According to ML-r2SCAN, a-Co0.38P0.28Fe0.23Nb0.11 (remark: a learned potential made the glass) has a mean coordination of 11.6.